A fitted model's guesses for materials that may not exist (not calculations).

formula & space group & case & functional & remark & result \\
\hline
Mg$_{3}$Pd$_{3}$Ga$_{2}$ intermetallic & Cmcm, no. 63 & (010) surface plane & ML-DFT-r2SCAN & - & surface energy 1.00 J/m^2 \\
TlVO$_{3}$ (thallium vanadium oxide) & C2/c, no. 15 & (21$\bar{1}$) surface plane & ML-DFT-r2SCAN & - & ionisation energy 6.78 eV \\
PtSr/a-HfO$_{2}$ gate stack & - & - & ML-DFT-r2SCAN & a learned potential made the glass; this method failed a lab check & effective work function 3.39 eV \\
Tl$_{2}$Cr$_{2}$O$_{7}$ (thallium chromium oxide) & P$\bar{1}$, no. 2 & Tl/Cr site exchange, charge: 0 & ML-DFT-r2SCAN & - & close anti-site pair energy 3.29 eV \\
Hf2Ga on BP(001) & - & - & ML-r²SCAN with HSE06 band edges & this method failed a lab check & φ$_{Bn}$ 0.90 eV \\
Ca$_{3}$CuZn$_{3}$ intermetallic & C2/m, no. 12 & - & ML-DFT-r2SCAN & - & estimated VBM–CBM gap 0.00 eV \\
Ba$_{8}$Bi$_{15}$VO$_{48}$ (barium bismuth vanadium oxide) & P312, no. 149 & - & ML-DFT-r2SCAN & - & electron effective mass 0.57 mₑ \\
amorphous aluminum tantalum lanthanum oxide (Ta/(Al+Ta+La) = 0.21, La/(Al+Ta+La) = 0.13) & - & - & ML-r²SCAN+rVV10 & a learned potential made the glass & formation energy per atom -3.27 eV atom⁻¹ \\
Hg$_{0.6875}$Mg$_{0.3125}$Te/Hg$_{0.375}$Mg$_{0.625}$S$_{0.4375}$Te$_{0.5625}$ interface, (110) orientation, at the in-plane lattice constant of MgSe$_{0.125}$Te$_{0.875}$ & - & - & ML-HSE06 + SOC & this method failed a lab check & valence band lineup (Hg$_{0.6875}$Mg$_{0.3125}$Te measured from Hg$_{0.375}$Mg$_{0.625}$S$_{0.4375}$Te$_{0.5625}$) 0.60 eV \\
PdCoSn intermetallic & C2/m, no. 12 & - & ML-DFT-r2SCAN & without LO-TO splitting & top zone-centre optical mode 230 cm^-1 \\
Sn(100) deposited on TiAl-ended Ti$_{3}$AlC(001) (antiperovskite structure) & - & - & ML-r²SCAN+rVV10 & this method failed a lab check & reversible work per unit area to separate the interface into two free surfaces 2.04 J/m^2 \\
amorphous SiO2/HfO2 with an oxide layer of 75% P and 25% Ba & - & - & ML-DFT-r2SCAN & a learned potential made the glass; this method failed a lab check; the HfO2 is largely crystalline & gate threshold voltage shift -0.749 V \\
YTeF & P2$_{1}$/m, no. 11 & - & ML-r²SCAN+rVV10 & - & bulk modulus B$_{0}$ 51.7 GPa \\
Al7TlGa11Si4As19 & C2 & - & ML-r²SCAN+rVV10 & - & orientation-averaged linear expansion coefficient α(300 K) 5.9 ×10⁻⁶ K⁻¹ \\
MgCr$_{2}$GaSn$_{6}$Pd & R$\bar{3}$m, no. 166 & - & ML-DFT-r2SCAN & - & intraband plasma frequency 3.20 eV \\
MnCdGaSbTe$_{2}$ & Pmn2$_{1}$, no. 31 & cobalt-for-cadmium substitution (Co$_{\mathrm{Cd}}$) & an ML model of the study of a defect (r²SCAN+rVV10, against HSE06's band edges) & further charges may be stable & defect formation energy at mid-gap under the most favorable growth conditions 1.18 eV \\
NaTa$_{0.5}$Sb$_{0.5}$O$_{3}$/La$_{0.5}$Y$_{0.5}$ScO$_{3}$ interface, (001) orientation, at the in-plane lattice constant of SrTi$_{0.75}$Ge$_{0.25}$O$_{3}$ & - & - & an ML model of a dielectric-dependent hybrid + SOC & this method failed a lab check & valence band lineup (NaTa$_{0.5}$Sb$_{0.5}$O$_{3}$ measured from La$_{0.5}$Y$_{0.5}$ScO$_{3}$) -0.72 eV \\
crystalline PtTa/a-HfO$_{2}$ gate stack & - & - & ML-DFT-r2SCAN & a learned potential made the glass & work of separation with slabs frozen at the interface geometry 3.58 J/m^2 \\
CsZnH3 & Pnma & - & ML-DFT-HSE06 & - & estimated VBM–CBM gap 4.79 eV \\
SnB$_{4}$Se$_{7}$ & Pmn2$_{1}$, no. 31 & - & an ML model of an optimally tuned hybrid with spin-orbit coupling & - & estimated VBM–CBM gap 2.61 eV \\
amorphous aluminum magnesium silicon oxide (Mg/(Al+Mg+Si) = 0.31, Si/(Al+Mg+Si) = 0.2) & - & - & ML-DFT-r2SCAN & a learned potential made the glass & formation energy per atom -3.01 eV atom⁻¹ \\
Mn & Fm$\bar{3}$m, no. 225 & - & ML-DFT-r2SCAN & - & bulk resistivity at room temperature 22.6 μΩ-cm \\
monolayer SnO supported on IrO$_{2}$(110) & - & - & ML-r²SCAN+rVV10 with HSE06 band edges & this method failed a lab check & φ$_{Bn}$ 2.24 eV \\
a-Zr$_{0.9}$La$_{0.1}$O$_{1.19}$P$_{0.51}$ gate dielectric on 4H-SiC & - & - & ML-r²SCAN with hybrid band edges & a learned potential made the glass; this method failed a lab check & electron injection barrier -0.21 eV \\
Ag2GaAlTe4 & Pmm2 & - & ML-r²SCAN+rVV10 & - & direction-averaged phonon thermal conductivity of the isotopically pure crystal at 300 K from the Boltzmann transport equation with r2SCAN 1.66 W m⁻¹ K⁻¹ \\
MgTa$_{2}$Ir$_{3}$ intermetallic & P4/mmm, no. 123 & - & ML-DFT-r2SCAN & - & intraband plasma frequency 5.85 eV \\
HgAl$_{4}$As$_{4}$Se & R3m, no. 160 & (11$\bar{2}$0) surface plane & ML-r²SCAN+rVV10 & - & ionisation energy 5.60 eV \\
cubic PtAs$_{2}$(100)/cubic SiC$_{2}$N$_{4}$(110) junction & - & - & ML-r²SCAN+rVV10 with HSE06 band edges & - & valence band lineup (PtAs$_{2}$ measured from SiC$_{2}$N$_{4}$) 1.72 eV \\
InAs/In$_{0.125}$Al$_{0.875}$As$_{0.6875}$Sb$_{0.3125}$ interface, (001) orientation, at the in-plane lattice constant of In$_{0.75}$Al$_{0.25}$As & - & - & ML-HSE06 + SOC & this method failed a lab check & valence band lineup (InAs measured from In$_{0.125}$Al$_{0.875}$As$_{0.6875}$Sb$_{0.3125}$) 0.11 eV \\
SrSc2V2P2O13 & Pnma & - & ML-r²SCAN+U & without LO-TO splitting & top zone-centre optical mode 1107 cm^-1 \\
Cs6AlSb3 & P63/mmc & - & ML-DFT-r2SCAN & - & estimated VBM–CBM gap 0.89 eV \\
cubic YSe(100)/rhombohedral KTbS$_{2}$(10$\bar{1}$4) & - & - & ML-r²SCAN+rVV10 with HSE06 band edges & this method failed a lab check; 4f levels left out & φ$_{Bn}$ 0.23 eV \\